an ML model of the study of adsorption in HSE06+D4 (starting from r2SCAN's structures) gives the (001) surface plane of Ta2MoTe (P4/nmm) a H adsorption energy (HSE06+D4) of 0.34 eV. ML-DFT (r2SCAN) predicts that NaSi6N4 (Cc) has a predicted band-gap energy of 1.04 eV. ML-r2SCAN+rVV10 predicts that amorphous Te oxynitride with 49% N (remark: a learned potential made the glass) has a Young's modulus of 39.3 GPa. ML-r2SCAN+rVV10 gives amorphous Hf-Al-Si-O-N (cation ratio Hf:Al:Si = 71:22:7, N/(N+O) = 0.14) (remark: a learned potential made the glass) a material density of 8.08 g/cm³. ML-r2SCAN+U gives K3MoO4 (Pc) an E_f of -1.96 eV per atom. ML-DFT (r2SCAN) predicts that ThAg2SnHg2Sb2 (P63/mmc) has a plasma frequency ωp of 2.43 eV. ML-r2SCAN with HSE06 band edges predicts that a NbNi3/BP (001) Schottky junction (remark: this method failed a lab check) has a ΦBn of 1.27 eV. ML-DFT (r2SCAN) predicts that Cu with Be in solid solution (800 K) has a ΔG_seg (bulk → GB) of -0.40 eV. ML-HSE06 with spin–orbit coupling predicts that GaAs0.75Sb0.25/In0.25Al0.75As on InP(001) (remark: this method failed a lab check) has a VBM of GaAs0.75Sb0.25 relative to In0.25Al0.75As of 0.65 eV. ML-HSE06 with spin–orbit coupling predicts that the InxAl1−xN (x = 0.25)/AlxGa1−xN (x = 0.125) heterojunction on GaN(0001) (remark: this method failed a lab check) has a VBM of In0.25Al0.75N relative to Al0.125Ga0.875N of -0.07 eV. ML-r2SCAN+D4 predicts that the (001) surface plane of SbHfTe6 (C2/m) has a vacuum work function of 5.01 eV. ML-r2SCAN+rVV10 predicts that Cs2NaPCl6 (Fmmm) has an electron effective mass of 0.87 m_e.